formula & symmetry & theory & intraband plasma frequency [eV] \\
\hline
Ag4Ti3Y8La & P4/mmm, no. 123 & ML-r2SCAN meta-GGA & 2.11 \\
SrRuC2 & Amm2 & ML-r2SCAN meta-GGA & 2.60 \\
Zn2Ni9Mg & P4/mmm, no. 123 & ML-r2SCAN meta-GGA & 4.70 \\
AuNi4La2P3 & P-4m2, no. 115 & ML-r2SCAN meta-GGA & 3.38 \\
Ti2PS & R3m, no. 160 & ML-r2SCAN meta-GGA & 4.16 \\
PtIrKSi2 & I-4m2, no. 119 & ML-r2SCAN meta-GGA & 3.75 \\
Ni2La3Ca2 & C2/m, no. 12 & ML-r2SCAN meta-GGA & 2.22 \\
Pt3CuNb4Mn16 & I4/mmm, no. 139 & ML-r2SCAN meta-GGA & 1.91 \\
NbSnTe2 & P63/mmc, no. 194 & ML-r2SCAN meta-GGA & 3.52 \\
Ca2PdCu2 & Immm & ML-r2SCAN meta-GGA & 4.94 \\
Zr4InFeN2 & P-6m2 & ML-r2SCAN meta-GGA & 2.54 \\
V6Cu6Si5Tc2Ni5 & P1, no. 1 & ML-r2SCAN meta-GGA & 1.39 \\
GaCu6Ti & P-6m2, no. 187 & ML-r2SCAN meta-GGA & 3.66 \\
AlCo2Sc & Fm-3m, no. 225 & ML-r2SCAN meta-GGA & 2.87 \\
GaNbHf2 & P4/mmm, no. 123 & ML-r2SCAN meta-GGA & 4.70 \\
Zn9Pt2Y3 & Immm, no. 71 & ML-r2SCAN meta-GGA & 3.89 \\
AgCo2Zr2 & P4/mbm, no. 127 & ML-r2SCAN meta-GGA & 2.67 \\
Ac4O & Pm-3m, no. 221 & ML-r2SCAN+rVV10 & 3.91 \\
Rh20Sn2Al2MgHf4 & P3m1, no. 156 & ML-r2SCAN meta-GGA & 3.24 \\
GaCo8ThGdGe & Cmm2, no. 35 & ML-r2SCAN meta-GGA & 2.49 \\
Au3Rh2Ni4Co3 & P1, no. 1 & ML-r2SCAN meta-GGA & 4.71 \\
W4V9 & R-3m, no. 166 & ML-r2SCAN meta-GGA & 3.45 \\
La2GeCu & Cmcm & ML-r2SCAN+rVV10 & 2.29 \\
Ca3Au3Ga & C2/m & ML-r2SCAN meta-GGA & 3.33 \\